compound; space group; functional; resistivity times mean free path [×10⁻¹⁶ Ω m²]
MgZrInAu3; P-4m2; ML-DFT (r2SCAN); 14.9
InAu₂La₃; P4/mmm; ML-DFT (r2SCAN); 15.8
AlAu₃Ge; C2/m; ML-DFT (r2SCAN); 14.9
Hf5Rh6Pd; Immm; ML-DFT (r2SCAN); 19.2
GaPt₃La₂Ge₄; P6₃/m; ML-DFT (r2SCAN); 20.1
Pt6In5Cu; Cmmm; ML-DFT (r2SCAN); 13.1
Sn₃Ta₂Sb₃Te₆S; P3̄m1; ML-r2SCAN+rVV10; 44.9
Pd₂Mg₂Sc; P4/mbm; ML-DFT (r2SCAN); 14.1